A fitted model's guesses for known or invented materials (not first-principles results).

* monoclinic ordered BaTe0.5S2.5 (Cm, No. 8), for T = 300 K: ML-r2SCAN+rVV10 median phonon MFP for thermal transport 15.9 nm